Neural-network predictions for known or invented materials (not first-principles results)

Formula; Symmetry; Method; Intraband plasma frequency [eV]
ordered LiIn0.5Al0.5; No. 51; ML-DFT (r2SCAN); 3.7